Machine-learning estimates, not calculations

1. cubic LuNiSb (110)/orthorhombic K2Se3 (100) interface: ML-predicted r²SCAN+rVV10 ideal work of separation 2 J m-2
2. P4/nmm HfSiS(001) on Pnma Ba3GeO(010): ML-predicted r²SCAN+rVV10 (remark: this method failed a lab check: work of separation) ideal work of separation 0.8 J m-2